Surrogate-model predictions

ML-HSE06 predicts that W at a Zr site beside B at a Zr site in monoclinic ZrO2 has a binding energy of the 0 complex of 0.61 eV.
ML-predicted HSE06 predicts that a single B atom replacing Hf with a single Hf vacancy as its nearest neighbour in HfO2 in Pca21 has a binding energy of the complex formed via B_Hf(-1) + v_Hf(-4) → B_Hf–v_Hf(-5) of 0.34 eV.
ML-estimated HSE06 gives the Sb_C substitutional defect and interstitial O on neighbouring sites in 4H-SiC (remark: shallow levels aren't counted) a thermodynamic charge transition level (+3/+1) from the valence band of 0.21 eV.
surrogate HSE06 predicts that a complex of a Br_O substitution and a C_i interstitial in corundum (Al2O3) has a binding energy (positive if they attract) (Br_O(+1) + C_i(0) → Br_O–C_i(+1)) of 0.43 eV.
surrogate HSE06 predicts that F occupying one S site adjacent to Cl occupying one S site in bulk 2H-MoS2 has a neutral-state association energy of 0.49 eV.
ML-estimated HSE06 gives a complex of C substituting for O and a single Be interstitial at nearest-neighbour separation in HfZrO4 in Pc (an ordered alloy) a fixed-charge binding energy for C_O(0) + Be_i(+2) → C_O–Be_i(+2) of 1.13 eV.
estimated HSE06 gives a Hf_Ga substitution next to an extra, interstitial lithium atom in β-Ga2O3 a neutral binding energy of -0.39 eV.
estimated HSE06 predicts that Mo in place of one Ga atom paired with the In vacancy in CuAu-type InGaAs2 (an ordered alloy) has a stabilization energy of the pair in Mo_Ga(+1) + v_In(-1) → Mo_Ga–v_In(0) of 0.45 eV.
ML-HSE06 gives vacancy-mediated Cl_As (V_As partner) carrying total charge -1 in zinc-blende AlAs a migration barrier of 2.78 eV.
ML-estimated r2SCAN gives the P_Co-V_Co pair in hcp Co a migration barrier of 0.86 eV.
ML-HSE06 predicts that N on interstitial sites with charge +3 in cuprite Cu2O has a rate-limiting migration barrier of 0.85 eV.
surrogate r2SCAN gives substitutional Mo on the Zn sublattice diffusing with a Zn vacancy carrying total charge 0 in zinc-blende ZnSe a migration energy of 1.74 eV.
surrogate HSE06 hybrid DFT gives the vanadium interstitial next to the O interstitial in wurtzite aluminium nitride a binding energy (positive if they attract) (O_i(-2) + vanadium_i(+2) → O_i–vanadium_i(0)) of 3.11 eV.
surrogate HSE06 predicts that the first-neighbour pair formed by an interstitial Be atom and a vacant Si site in alpha-quartz SiO2 has a binding energy (positive if they attract) (Fermi level at the valence band's top) of 1.32 eV.
ML-HSE06 predicts that the nearest-neighbour configuration of the Mn-on-Ga substitution and a single Ag atom replacing Ga in wurtzite GaN (remark: shallow levels aren't counted) has a thermodynamic charge transition level (+1/0) from the valence band of 0.73 eV.
estimated HSE06 gives Be substituting for Zn next to a Si_O substitution in wurtzite ZnO an equilibrium binding energy at mid-gap of 0.54 eV.
ML-estimated HSE06 predicts that the nearest-neighbour pair of K occupying one Ge site and substitutional Fe on the Ge site in diamond-cubic Ge in Fd-3m has a E_B (neutral) of 0.84 eV.
ML-predicted HSE06 predicts that Te interstitial carrying total charge 0 in rhombohedral YOF has an activation energy for migration of 1.2 eV.
ML-HSE06 gives La at a site normally held by Si as a nearest neighbour of the Mn_i defect in silicon a binding energy with the Fermi level at mid-gap of 1.23 eV.
estimated HSE06 predicts that Ga on Zn's site next to N on Te's site in zinc-blende ZnTe has a binding energy (positive if they attract) (Fermi level at the valence band's top) of 0.6 eV.
ML-estimated HSE06 predicts that the F_O-In_La complex in rhombohedral LaAlO3 has a stabilization energy of the pair in F_O(+1) + In_La(0) + 2 e⁻ → F_O–In_La(-1) of 0.34 eV.
estimated HSE06 predicts that a nearest-neighbor pair of a Cu interstitial and a Ti_Ga substitution in zinc-blende GaAs has a binding energy (Fermi level at the conduction band's bottom) of 0.38 eV.
surrogate HSE06 predicts that a nearest-neighbor pair of Zn substituting for Ti and C in place of one O atom in anatase TiO2 has a binding energy at E_F = the conduction band's bottom of -0.4 eV.